ML estimates

orthorhombic Rb2Te3 (Pnma), substitutional La on the Te site (La_{Te}), in the growth that favours it most | ML-r²SCAN+rVV10 with HSE06 band edges (remark: further charges may be stable) | energy of defect formation with the Fermi level at the gap centre: 2.31 eV
1L-GeSe in contact with graphite | ML-r²SCAN+rVV10 with HSE06 band edges (remark: this method failed a lab check) | electron barrier height: 1.40 eV
trigonal CsGaMo2O8 (P-3) | ML-r²SCAN+U | valence-band hole effective mass: 6.0 m_e
trigonal MgBr2(0001) on a cubic CsPbF3(100) substrate | ML-r²SCAN+rVV10 with HSE06 band edges | VBM of MgBr2 relative to CsPbF3: -3.40 eV